Please note that all values here are machine-learned estimates of the indicated method's results, not actual calculations or measurements. Some random noise has been added.

For a single La atom replacing W in the first coordination shell of an added Co atom on top of the layer in monolayer WS2, we find the surrogate HSE06 neutral-state binding energy to be about 2.3 eV.
The table lists the surrogate r2SCAN work of separation (relaxed, with the impurity staying on whichever surface gives the lower energy) for the Pt(001)/lithium niobate-type LiNbO3(11-20) interface after the addition of Zr impurities at 1.3e15 cm⁻² (remark: not checked against measurements) as 3.1 J/m2.
The surrogate HSE06 pair binding strength (energy by which the neutral pair lies below its separate neutral constituents) for a single Cu interstitial adjacent to Ga substituting for Si in SiGe (F-43m) is 0.9 eV.
Estimated relaxed separation work (lower of the values for leaving the impurity on the film or on the substrate) for the TiN(001)/zinc blende-type SiC(110) junction incorporating F at 4.7 atoms per nm² (remark: this method failed its lab check) (surrogate r2SCAN+rVV10): 1.8 J/m2.
The short answer is that the surrogate r2SCAN segregation energy (final minus initial energy as the dopant leaves the semiconductor interior for the best interface site) for the Ni interstitial at the interface between YSi and Ge(110) (remark: an idealized interface) is -2.0 eV.
As for an extra Ni atom between lattice sites at the Ge(001) face beneath a layer of TiCu (relaxed from COD 1524654) (remark: an idealized interface), the interface segregation energy with surrogate r2SCAN comes out at about -2.58 eV.
For a pair of adjacent defects in germanium comprising the In_Ge substitutional defect and a single W atom replacing Ge, the pairing energy (isolated neutral defects minus neutral pair, positive if bound) at the surrogate HSE06 level of theory is 0.20 eV.
In surrogate HSE06, the pairwise binding energy associated with the Sr_Si substitutional defect in the first coordination shell of substitutional Ta on the Si site in silicon (remark: all defects neutral) is 3.49 eV.
The interface segregation energy (referenced to the dopant inside the semiconductor, negative if the best interface site attracts it) obtained with surrogate r2SCAN for the Mo/Ge(001) heterointerface hosting substitutional P (remark: an idealized interface) is -1.6 eV.
At the surrogate r2SCAN level, the segregation energy for substitutional Sb at the Si3Ge(001) face beneath a layer of amorphous HfO2 (remark: an idealized interface; a learned potential made the glass) is -0.1 eV.
Note that the surrogate r2SCAN interface segregation energy (lowest-energy interface site minus semiconductor bulk site) for an extra N atom between lattice sites located at the Ge(110)/CuAl2 boundary (remark: an idealized interface) is -4.26 eV.
Estimated binding energy (separated minus paired, all defects neutral) for the Mg-on-Si substitution adjacent to the H_i defect in Si (Fd-3m) (surrogate HSE06): 2.5 eV.
The surrogate r2SCAN segregation energy (minimum dopant energy over interface sites minus its energy within the semiconductor) for ReSi on Si(111) with the Be_Si substitutional defect at the interface (remark: an idealized interface) is -2.0 eV.
For the pairing energy (isolated neutral defects minus neutral pair, positive if bound) for SiGe, ordered as zinc blende (the real alloy is random) containing substitutional Ru on the Ge site and the Sr_Si substitutional defect as nearest neighbours, the surrogate HSE06 value is 1.78 eV.
Estimated impurity-modified work of separation for W(110) on Sc2O3(110) (bixbyite structure) with 8.8 S atoms per square nanometre between them (remark: not checked against measurements) (surrogate r2SCAN): 0.3 J/m².
For the Fe_i defect at the interface of VGe2 (CrSi2 type) on Si(110) (remark: an idealized interface), we find the surrogate r2SCAN dopant segregation energy (best interface site relative to the semiconductor interior, negative if the interface is preferred) to be about -2.38 eV.
Checked the surrogate HSE06 neutral complex binding energy for an extra Hf atom between lattice sites next to the Sn-on-Ge substitution in germanium and got about 0.5 eV.
Using surrogate HSE06, we find that the binding energy (separated minus paired, all defects neutral) for the first-neighbour pair formed by a single H atom replacing O and Ta at an interstitial site in Y2O3 is 1.3 eV.
